Machine-learned estimates follow: all values approximate what the named method would give, and none is a calculation or measurement. Some random noise has been added.

Next is an interstitial niobium atom at the interface of Ge (100) with an overlayer of Ti5Si3 (remark: an idealized interface), where estimated r2SCAN puts the segregation energy (minimum dopant energy over interface sites minus its energy within the semiconductor) at -2.75 eV.
Estimated r2SCAN predicts the segregation energy (dopant energy at the best interface site minus that inside the semiconductor) for the Mo_i defect at the buried interface of ScRh3-covered Si (100) (remark: an idealized interface) to be -2.8 eV.
What does estimated r2SCAN give for the dopant segregation energy (best interface site relative to the semiconductor interior, negative if the interface is preferred) of the Mo_i defect at the Si (100) face beneath a layer of CaGe (remark: an idealized interface)? -1.1 eV.
For the interface segregation energy (referenced to the dopant inside the semiconductor, negative if the best interface site attracts it) for tellurium occupying one Si site at the boundary between SiGe (110) and a film of Cr (remark: an idealized interface), the estimated r2SCAN value is -1.4 eV.
Going by estimated r2SCAN, the segregation energy (energy change on moving the dopant from inside the semiconductor to its most stable interface site) for a single indium atom replacing Si at the plane of contact between a-Sc0.9Al0.1O1.5 and Si (100) (remark: an idealized interface; a learned potential made the glass) should be 0.29 eV.
The estimated r2SCAN value of the interfacial segregation energy for one copper atom in an interstitial position at the SiGe (100) face beneath a layer of ReSi (relaxed from COD 4124670) (remark: an idealized interface) is -1.9 eV.
Q: What is the estimated r2SCAN bulk-to-interface segregation energy for tellurium at a site normally held by Si where Co (hcp) meets SiGe (110) (remark: an idealized interface)? A: about -1.8 eV.
With exchange and correlation described by estimated r2SCAN, the segregation energy (dopant energy at the best interface site minus that inside the semiconductor) for the Cu_i defect located at the Ge (110)/ZrRh3 boundary (remark: an idealized interface) is -1.9 eV.
The segregation energy (dopant energy at the best interface site minus that inside the semiconductor) for interstitial hafnium at the interface of CuAl2 on Si (100) (remark: an idealized interface), according to estimated r2SCAN, is -3.1 eV.
Density functional theory with estimated r2SCAN puts the dopant segregation energy for the CoSi2/Si (111) heterointerface hosting a substitutional tellurium atom (remark: an idealized interface) at about -1.5 eV.
Method: estimated r2SCAN; property: segregation energy per atom (most stable interface position minus a position inside the semiconductor); structure: an interface between HfSi and Ge (110) containing substitutional arsenic on the Ge site (remark: an idealized interface); value: -1.5 eV.
Within the estimated r2SCAN approximation, the dopant segregation energy (best interface site relative to the semiconductor interior, negative if the interface is preferred) for an interstitial carbon atom located at the Ge (111)/TiAl3 boundary (remark: an idealized interface) takes the value about -3.2 eV.
